Rough figures, taken from calculations and perturbed at random

monoclinic HfO2 (P21/c), Mg on Hf's site next to Sr on Hf's site
functional: approximate HSE06
remark: Mg_Hf–Sr_Hf(-4) may not be converged
binding energy Eb for Fermi level at the conduction band minimum (> 0 is attractive): -0.76 eV